# Approximate values from a learned model for materials that may not exist (not calculations)

* Ca2ZnAl2 (Immm): ML-r2SCAN meta-GGA B0 46.9 GPa
* Fd-3m TiW(100) [bcc (100)] on I-4 InPS4(100): ML-r2SCAN+rVV10 (remark: this method failed a lab check) interface separation energy 3.37 J m-2
* Gd1 K1 P2 Se7 (I4/mmm, No. 139): ML-r2SCAN meta-GGA average electron effective mass 1.29 m_0
* c-BN(001) contacted by TiPdGe: ML-r2SCAN with HSE06 band edges (remark: this method failed a lab check) φBn 3.09 eV
* Ca2 Mn1 O13 Rh1 Sn4 (P2_1/c, No. 14): ML-HSE06 hybrid DFT estimated bandgap 2.26 eV
* PtP2(110) with an Ir(110) overlayer: ML-r2SCAN+rVV10 with HSE06 band edges (remark: this method failed a lab check) φBn 0.99 eV
* glassy Si66N19H15 (density 2.304 g/cm³): ML-r2SCAN+rVV10 (remark: a learned potential made the glass) elastic modulus 114 GPa
* monolayer Bi2Se3 on PdBi2: ML-r2SCAN+rVV10 with HSE06 band edges (remark: this method failed a lab check) φBn -0.83 eV
* Al1 Bi1 O6 Zr1 (P-31c, No. 163): ML-r2SCAN meta-GGA B0 175 GPa
* Bi1 S2 Sc1 (P2/c, No. 13): ML-r2SCAN+rVV10 Drude plasma energy ħΩ_p 4.34 eV
* Cu6 F18 I4 Os5 Y4 (P1, No. 1): ML-r2SCAN+rVV10 formation energy per atom -2.25 eV atom⁻¹
* interface between Ir(001) and BaO(001) (rock salt type): ML-r2SCAN+rVV10 with HSE06 band edges φBn 1.61 eV
* Al1 Cs1 Se1 Te1 (P2_1/c, No. 14), temperature: 300: ML-r2SCAN meta-GGA average LTC at 300 K excluding isotope scattering, from r2SCAN Boltzmann transport calculations 0.45 W m⁻¹ K⁻¹
* Mn impurity in W at T = 600 K: ML-r2SCAN meta-GGA intergranular segregation free energy -0.65 eV
* Fe1 K3 Se8 V2 (Cm, No. 8): ML-HSE06 hybrid DFT high-frequency relative permittivity 7.02
* RbLuO2(0001)/BiNbO4(010) interface, coincidence cell 2: ML-r2SCAN+rVV10 (remark: this method failed a lab check) interface separation energy 0.74 J m-2
* glassy (Al2O3)0.397(Lu2O3)0.328(SiO2)0.276: ML-r2SCAN+rVV10 (remark: a learned potential made the glass) density 5.57 g cm⁻³
* Co5 Fe2 Ga1 (P4/mmm, No. 123): ML-r2SCAN meta-GGA B0 193 GPa
* C1 La2 Sb4 (P-4m2, No. 115): ML-DFT (PBEsol) B0 62 GPa
* Ge2 S2 Se1 (Cc, No. 9): ML-r2SCAN+rVV10 estimated bandgap 1.92 eV
* Eu4 F12 Ga3 (Im-3, No. 204): ML-r2SCAN+rVV10 estimated bandgap 0.00 eV
* Ag1 La1 O8 Se2 (P-1, No. 2): ML-r2SCAN meta-GGA average electron effective mass 0.52 m_0
* glassy (Ta2O5)0.7(P2O5)0.19(La2O3)0.11: ML-r2SCAN with HSE06's shift (remark: a learned potential made the glass; this method failed a lab check) estimated Tauc bandgap Eg 4.81 eV
* Cl7 K1 Zn3 (C2/m, No. 12): ML-HSE06 hybrid DFT estimated bandgap 5.40 eV